Estimates for ideal, clean interfaces

surrogate r2SCAN+rVV10 run on KTbS₂(101̄4) on top of PtAs₂(110) finished: interfacial work of separation = 0.68 J m-2
surrogate r2SCAN+rVV10 run on NdS₂(100) on top of orthorhombic SrZrO₃(010) finished: interfacial work of separation = 1.4 J m-2
surrogate r2SCAN+rVV10 run on Cu(100) on top of Bi₄Ge₃O₁₂(110) (remark: this method failed a lab check: work of separation) finished: interfacial work of separation = 1.39 J m-2
surrogate r2SCAN+rVV10 run on ScS(100) on top of Mo₂N(001) finished: interfacial work of separation = 1.89 J m-2
surrogate r2SCAN+rVV10 run on Th(100) on top of Pt₂Ge₃(100) finished: interfacial work of separation = 3.6 J m-2
surrogate r2SCAN+rVV10 run on Pd(001)/Ti-terminated Ti₂AlN(0001) (remark: this method has passed no lab check, and failed one on pairs that react) finished: interfacial work of separation = 5.7 J m-2
surrogate r2SCAN+rVV10 run on Ra(110) on top of CoSb₃(110) (remark: this method failed a lab check: work of separation) finished: interfacial work of separation = 1.54 J m-2
surrogate r2SCAN+rVV10 run on tetragonal MoO₂(100) on top of SbI₃(011̄2) (remark: this method failed a lab check: work of separation) finished: interfacial work of separation = 0.19 J m-2
surrogate r2SCAN+rVV10 run on Ta₂C(0001) on top of ScPd₃(111) finished: interfacial work of separation = 4.37 J m-2
surrogate r2SCAN+rVV10 run on AlB₂(101̄2) on top of LaN(100) (remark: this method failed a lab check: work of separation) finished: interfacial work of separation = 1.95 J m-2
surrogate r2SCAN+rVV10 run on IrO₂(110) on top of β-Co(110) finished: interfacial work of separation = 2.78 J m-2
surrogate r2SCAN+rVV10 run on NiSb(0001) on top of Cu₂HgSiSe₄(010) (remark: this method failed a lab check: work of separation) finished: interfacial work of separation = 1.81 J m-2
surrogate r2SCAN+rVV10 run on HfMo₂(111) on top of TiAl₃(001) finished: interfacial work of separation = 4.67 J m-2
surrogate r2SCAN+rVV10 run on Sr₂TiO₄(001) on top of GaAs(100) finished: interfacial work of separation = 1.18 J m-2
surrogate r2SCAN+rVV10 run on Pmmn RuB2(110) on Pm-3m ScPd3(100) finished: interfacial work of separation = 3.8 J m-2
surrogate r2SCAN+rVV10 run on CuAl₂(101) on top of PrCd(100) finished: interfacial work of separation = 2.52 J m-2
surrogate r2SCAN+rVV10 run on I-42d AgGaSe2(110) on Cmc21 Bi2SiO5(110) finished: interfacial work of separation = 0.86 J m-2
surrogate r2SCAN+rVV10 run on SrNbO₃(010) on top of Pd(110) finished: interfacial work of separation = 2.8 J m-2
surrogate r2SCAN+rVV10 run on Ni₃Si(110) on top of Mg₃P₂(110) (remark: this method failed a lab check: work of separation) finished: interfacial work of separation = 2.91 J m-2
surrogate r2SCAN+rVV10 run on VB(001) on top of Hf(0001) finished: interfacial work of separation = 5.21 J m-2
surrogate r2SCAN+rVV10 run on TiSi₂(111) (Fddd) on top of BaSrTi₂O₆(110) [perovskite (100)] (remark: this method failed a lab check: work of separation) finished: interfacial work of separation = 1.22 J m-2
surrogate r2SCAN+rVV10 run on Sc₅Si₃(0001) on top of Os(0001) finished: interfacial work of separation = 4.26 J m-2
surrogate r2SCAN+rVV10 run on Zr(101̄1) on top of ZrSi₂(010) finished: interfacial work of separation = 4.52 J m-2
surrogate r2SCAN+rVV10 run on P-4m2 AlInP2(100) [zincblende (110)] on Fd-3m ZnAl2O4(110) finished: interfacial work of separation = 1.7 J m-2